Calculated results with some random noise added

At the approximate HSE06 level, vacancy-mediated S_O (V_O partner) in the +2 charge state in wurtzite BeO shows a long-range migration barrier (within the (0 0 1) plane) of 2.58 eV.